Estimates for ideal, clean interfaces

{"compound": "cubic PdAs2(100)/TaN(10-10) (P-6m2) interface", "method": "estimated r²SCAN+rVV10", "ideal work of separation [J/m²]": 0.98}
{"compound": "rhombohedral Zr3O(10-11)/tetragonal Sr2TiO4(001) interface", "method": "estimated r²SCAN+rVV10", "remark": "this method failed a lab check: work of separation", "ideal work of separation [J/m²]": 1.47}
{"compound": "orthorhombic HfSi(001)/cubic SiGe(110) interface", "method": "estimated r²SCAN+rVV10", "remark": "this method failed a lab check: work of separation", "ideal work of separation [J/m²]": 2.12}
{"compound": "cubic TbAs(100)/trigonal CaMg2Bi2(0001) interface", "method": "estimated r²SCAN+rVV10", "remark": "this method failed a lab check: work of separation", "ideal work of separation [J/m²]": 0.9}
{"compound": "hexagonal Ta2GaC(0001)/cubic BP(111)B interface", "method": "estimated r²SCAN+rVV10", "remark": "this method failed a lab check: work of separation", "ideal work of separation [J/m²]": 3.83}
{"compound": "cubic Na(100)/rhombohedral PdCoO2(01-15) interface", "method": "estimated r²SCAN+rVV10", "ideal work of separation [J/m²]": 1.89}
{"compound": "tetragonal Mo2B(211)/cubic LaPd3(100) interface", "method": "estimated r²SCAN+rVV10", "ideal work of separation [J/m²]": 4.03}
{"compound": "tetragonal MoB(001)/rhombohedral BiI3(0001) interface", "method": "estimated r²SCAN+rVV10", "remark": "this method failed a lab check: work of separation", "ideal work of separation [J/m²]": 0.5}
{"compound": "P63/mmc Ta2AlC(0001) on P42/nmc HfO2(101)", "method": "estimated r²SCAN+rVV10", "remark": "this method failed a lab check: work of separation", "ideal work of separation [J/m²]": 2.23}
{"compound": "cubic LaZn(110)/cubic RuAl(100) interface", "method": "estimated r²SCAN+rVV10", "ideal work of separation [J/m²]": 4.37}
{"compound": "tetragonal V3S(110)/tetragonal IrO2(110) interface", "method": "estimated r²SCAN+rVV10", "ideal work of separation [J/m²]": 4.11}
{"compound": "cubic ScRh3(111)/cubic TaIr3(100) interface", "method": "estimated r²SCAN+rVV10", "ideal work of separation [J/m²]": 5.31}